- P21/c SrNb2O6(011) on R-3m BaSiF6(11-20): ML-r2SCAN+rVV10 (remark: this method failed a lab check) work of separation 0.56 J/m²
- As₁₀Sb₉Se₆₅Te₁₆ glass: ML-r2SCAN+rVV10 (remark: a learned potential made the glass) formation energy 0.01 eV/atom
- Na₂O/P₂O₅/SnO₂-doped BaO glass (13.7 mol% Na₂O, 5.4 mol% P₂O₅ and 4.8 mol% SnO₂): ML-r2SCAN+rVV10 (remark: a learned potential made the glass) density 5.09 g/cm³
- SrHf(PO₄)₂ (C2/c), (110) surface: ML-r2SCAN+rVV10 ionization energy 7.19 eV
- Rb₄SeF₂ (Fdd2): ML-GW (G₀W₀@HSE06) predicted band gap 4.21 eV
- In0.5625Ga0.4375As0.0625P0.9375/MgS0.25Se0.75 on InP(001): ML-HSE06 + SOC (remark: this method failed a lab check) hole barrier from the first layer into the second 1.57 eV
- P42/mnm MgF2(110) on F-43m ZnTe(100), fit 2: ML-r2SCAN+rVV10 with HSE06 band edges valence offset (film less substrate) -6.54 eV
- amorphous Ge17Ga11Te27Se45: ML-r2SCAN+rVV10 (remark: a learned potential made the glass) Young's modulus 20.7 GPa
- Ti3Nb9V2O7 (R-3m): ML-r2SCAN meta-GGA predicted band gap 0.00 eV
- Sr2BN2F (Pnma), (101) surface, from the bulk band edges: ML-r2SCAN+U ionization energy 3.11 eV
- C₄₂H₃₀N₂O₂ (P1̄), V(O) defect: ML-DD-RSH-CAM (remark: further charges may be stable) transition level above valence band (+1/0) 1.60 eV
- Ag2MgGeSe4 (Pc), interstitial Se: ML-HSE06 hybrid DFT (remark: further charges may be stable) transition level above valence band (+1/0) 0.32 eV